Machine-learning estimates, not calculations

{"formula": "cubic RbGeI3(100) on a rock-salt MgO(100) substrate", "xc": "ML-estimated r2SCAN+rVV10", "work of separation [J/m²]": 0.24}
{"formula": "K-terminated KMgF3(001) (cubic perovskite structure)–CuZn(110) interface", "xc": "ML-estimated r2SCAN+rVV10", "remark": "this method failed a lab check: a work of adhesion's change between two substrates", "work of separation [J/m²]": 0.28}
{"formula": "Fm-3m NbN(100) on Cmce Ga(100)", "xc": "ML-estimated r2SCAN+rVV10", "work of separation [J/m²]": 1.45}
{"formula": "fcc Cu(111) on a δ-ZnCl2(010) substrate", "xc": "ML-estimated r2SCAN+rVV10", "remark": "this method failed a lab check: work of separation", "work of separation [J/m²]": 0.74}
{"formula": "body-centered tetragonal In(110) on a hexagonal InGaO3(0001) substrate", "xc": "ML-estimated r2SCAN+rVV10", "remark": "this method failed a lab check: work of separation", "work of separation [J/m²]": 1.14}
{"formula": "cubic LaP(100) on a tetragonal CaHI(001) substrate", "xc": "ML-estimated r2SCAN+rVV10", "work of separation [J/m²]": 0.25}
{"formula": "orthorhombic SiS2(010) on a tetragonal Sr2TiO4(001) substrate", "xc": "ML-estimated r2SCAN+rVV10", "work of separation [J/m²]": 0.3}
{"formula": "Pnma TiSi(001) on P63/mmc Dy(0001)", "xc": "ML-estimated r2SCAN+rVV10", "work of separation [J/m²]": 3.11}